The numbers that follow are not calculations or measurements: all are machine-learned estimates of what the specified method would give. Some random noise has been added.

The ML-r2SCAN+rVV10 prediction for the relaxed interfacial work of separation of the Mo(110)/CaF2(111) (fluorite structure) interface after the addition of 5.2 atoms of C per square nanometre (remark: this method failed a lab check: a work of adhesion's change between two substrates) is 0.62 J/m².
The ML-r2SCAN value of the interface segregation energy (referenced to the dopant inside the semiconductor, negative if the best interface site attracts it) for an extra Ni atom between lattice sites at the junction of K and Si(001) (remark: an idealized interface) is -0.67 eV.
With the ML-HSE06 functional, the binding energy (drop in energy from two distant neutral defects to one neutral pair) for one S atom in place of a host O atom and the Pd_i defect side by side in Y2O3 works out to about 0.65 eV.
The value we adopt for the ML-r2SCAN segregation energy of an interface between amorphous SiO2 and Ge(001) containing an interstitial Cr atom (remark: an idealized interface; a learned potential made the glass) is -1.75 eV.
The entry for one Ti atom in place of a host Si atom next to the Fe_i defect in silicon records the ML-HSE06 binding energy (energy released when two neutral defects form a neutral pair) as 1.48 eV.
Going by ML-r2SCAN, the bulk-to-interface transfer energy (dopant energy at the best interface site minus that in the semiconductor) for the Zr interstitial where ErAu (relaxed from COD 1510124) meets SiGe(110) (remark: an idealized interface) should be about -2.6 eV.
With the ML-HSE06 functional, the neutral complex binding energy for SiGe (F-43m) containing substitutional F on the Si site and Ag at a site normally held by Ge as nearest neighbours works out to 2.3 eV.
This section concerns a single Li interstitial at the WSi2 (MoSi2 type)/Si(001) interface (remark: an idealized interface), whose segregation energy per dopant atom in ML-r2SCAN is -1.05 eV.
Our ML-HSE06 estimate of the defect binding energy (pair and separate parts all uncharged, positive means bound) for germanium containing interstitial Mo and P on the Ge sublattice as nearest neighbours is about 0.46 eV.
